Estimates for ideal, clean interfaces

crystal & method & remark & W$_{sep}$ [J/m^2] \\
\hline
RbTmS$_{2}$ (10-11) on BaBr$_{2}$ (101) & surrogate r²SCAN+rVV10 & - & 0.58 \\
Pt$_{2}$Si$_{3}$ (0001) on Si (111) & surrogate r²SCAN+rVV10 & this method failed a lab check: work of separation & 3.12 \\